Estimates, from a fitted model

For each compound: ML-estimated band gap [eV]; ML-estimated volume per atom [Å³]; ML-estimated Debye characteristic temperature [K]; ML-estimated bulk modulus [GPa]
AlBr3O9 [P63] | 5.22 14.55 288 27.2
N0.15C0.85 | 2.74 9.19 786 88
KP(WO4)2 | 2.40 14.41 326 58
EuAg0.16Cu1.84SnSe4 | 1.55 24.7 200 45.1
AgCuHg0.5Mg0.5GeS4 | 1.85 20.9 257 67
Cu1.64Ag0.36ZnCaS4 | 1.92 19.90 284 67
CsPbI0.74Br2.26 | 2.24 40.4 115 13.8
Ti4GaSe8 | 0.21 21.4 275 73
Hg0.9Co0.1Se | 0.83 26.6 140 49.4
Zn5Ge2As6 | 0.85 21.3 305 67
AgGaTiS4 | 1.13 20.3 261 50
Lu2Se3 | 2.41 27.0 216 55
Hg0.04Zn0.96Te | 2.00 28.2 219 49.3
Ag2InAlSe4 [I-4] | 1.86 25.6 188 49.8
Sn0.58Ge0.42Se | 0.96 25.3 193 37.4
K3Sm(SbS4)2 [C2/c] | 2.06 28.5 193 20.2
Mn2CuCl6 | 2.87 22.6 196 20.9
In4Ga3N7 | 1.68 13.55 466 154
In0.35Sb1.65Te0.3 | 0.42 31.3 185 34.9
In0.01Sb1.99O3 [Pnma] | 3.27 16.67 266 29.3
MgO0.99Cl0.01 | 7.84 9.39 932 159
Ga0.77In0.23As0.83Sb0.17 | 0.83 24.8 294 67
Pb1.84Bi0.16O | 0.81 22.8 138 45.9
Cu1.96Zn0.99Pb0.28Sn0.592In0.148Se4 | 1.05 23.2 234 58
Rb3Er2Br9 | 4.99 35.0 134 15.0
Y0.8Sb0.2Cl3 | 4.25 29.2 194 20.0
Eu2MgGe2Se6O [P-421m] | 1.94 25.5 211 41.6
Ge0.67Sn0.33O2 | 4.12 10.54 612 201
RbPrPbS3 | 2.05 29.2 192 31.7
YNaTe3 | 0.80 31.2 161 28.7
NaTl2BiCl6 | 2.79 29.2 145 21.4
EuLuAgTe3 | 1.26 29.8 165 39.3